{"formula": "CaNbO3", "sg": "Pm-3m", "case": "neutral niobium vacancy, Nb-rich conditions", "xc": "ML-DFT-r2SCAN", "defect formation energy [eV]": 0.7}
{"formula": "ZnTe0.375S0.625/GaP0.125As0.875 heterojunction, strained to Ge (110)", "xc": "ML-HSE06 + SOC", "remark": "this method failed a lab check", "valence band lineup (ZnS0.625Te0.375 measured from GaAs0.875P0.125) [eV]": -0.5}
{"formula": "Y3GeS6", "sg": "Cmc21", "case": "(131) face", "xc": "ML-DFT-r2SCAN", "sulfur adsorption energy calculated with the r²SCAN functional [eV]": -0.9}
{"formula": "SrRuPF", "sg": "Pnma", "case": "(101) face", "xc": "ML-DFT-r2SCAN", "work function [eV]": 3.4}